According to ML-r2SCAN+rVV10, a film of AgMg(110) on spinel-type ZnAl₂O₄(001) (remark: this method failed a lab check) has an ideal work of separation (W_sep) of 1.01 J/m^2. At the ML-r2SCAN+rVV10 level, face-centered cubic Al(111) on top of orthorhombic Pd₃S(001) (remark: this method failed a lab check) shows a separation work of 3.48 J/m^2.